Surrogate-model predictions

Q: What does ML-estimated r2SCAN+rVV10 give for platinum(111)/trinickel boride (001)?
A: The work of separation is 4.7 J/m².

Q: What does ML-estimated r2SCAN+rVV10 give for P63mc ZnO(10-10) on I-42d AgAlTe2(101)?
A: The work of separation is 0.88 J/m².

Task: estimate the ML-estimated r2SCAN+rVV10 result for magnesium iodide (0001)/Ba2ZrS4(001).
Answer: work of separation 0.24 J/m²

Task: estimate the ML-estimated r2SCAN+rVV10 result for molybdenum monoboride (001)/KGa3(112) (remark: this method failed a lab check: work of separation).
Answer: work of separation 2.17 J/m²

Q: What does ML-estimated r2SCAN+rVV10 give for Pd3Sn(111)/thallium bromide (110) (remark: this method failed a lab check: work of separation)?
A: The work of separation is 0.82 J/m².

Q: What does ML-estimated r2SCAN+rVV10 give for TbMg(111)/dysprosium(0001)?
A: The work of separation is 1.88 J/m².

Task: estimate the ML-estimated r2SCAN+rVV10 result for R3c BiAlO3(11-20) on P63/mmc K3Bi(0001).
Answer: work of separation 0.91 J/m²

Task: estimate the ML-estimated r2SCAN+rVV10 result for P21/m NbSe3(001) on Ama2 Sr2SnS4(100) (remark: this method failed a lab check: work of separation).
Answer: work of separation 0.38 J/m²

Task: estimate the ML-estimated r2SCAN+rVV10 result for Pm-3m LaPb3(110) on Fd-3m LaNi2(110).
Answer: work of separation 2.22 J/m²

Task: estimate the ML-estimated r2SCAN+rVV10 result for the gallium(010)–yttrium tantalate (−111) interface (remark: this method failed a lab check: a work of adhesion's change between two substrates).
Answer: work of separation 0.62 J/m²

Q: What does ML-estimated r2SCAN+rVV10 give for ScPd3(100)/Ba3SnO(111)?
A: The work of separation is 2.38 J/m².

Q: What does ML-estimated r2SCAN+rVV10 give for CoSn(10-10)/vanadium nitride (100)?
A: The work of separation is 1.83 J/m².

Task: estimate the ML-estimated r2SCAN+rVV10 result for YGe3(010)/sodium chloride (100) (remark: this method failed a lab check: work of separation).
Answer: work of separation 0.85 J/m²

Q: What does ML-estimated r2SCAN+rVV10 give for Ta5N6(10-10)/cobalt disilicide (110)?
A: The work of separation is 3.34 J/m².

Q: What does ML-estimated r2SCAN+rVV10 give for Cmcm TaB(111) on Cmcm ZrSi2(010)?
A: The work of separation is 4.3 J/m².

Q: What does ML-estimated r2SCAN+rVV10 give for ThNi2(10-10)/HgCdO2(11-1) (remark: this method failed a lab check: work of separation)?
A: The work of separation is 4.25 J/m².

Task: estimate the ML-estimated r2SCAN+rVV10 result for Pt2Si3(0001)/ZrRu(111).
Answer: work of separation 4.1 J/m²

Q: What does ML-estimated r2SCAN+rVV10 give for zirconium monotelluride (10-10)/Zr5Al3C(10-10)?
A: The work of separation is 1.71 J/m².

Q: What does ML-estimated r2SCAN+rVV10 give for Zr2Se(010)/rhenium(0001)?
A: The work of separation is 3.6 J/m².

Task: estimate the ML-estimated r2SCAN+rVV10 result for I4/mcm Ta2B(001) on I-42m Cu2ZnSiTe4(001) (remark: this method failed a lab check: work of separation).
Answer: work of separation 2.99 J/m²

Task: estimate the ML-estimated r2SCAN+rVV10 result for Pn-3m Cu2O(110) on Pm-3m CsAu(110).
Answer: work of separation 1.52 J/m²

Q: What does ML-estimated r2SCAN+rVV10 give for aluminum(111)/lead bromide (100) (remark: this method failed a lab check: work of separation)?
A: The work of separation is 0.31 J/m².

Q: What does ML-estimated r2SCAN+rVV10 give for the aluminum(111)–bismuth oxychloride (001) interface (remark: this method failed a lab check: a work of adhesion's change between two substrates)?
A: The work of separation is 0.32 J/m².

Task: estimate the ML-estimated r2SCAN+rVV10 result for Ti6Ge5(010)/VRh3(110).
Answer: work of separation 4.91 J/m²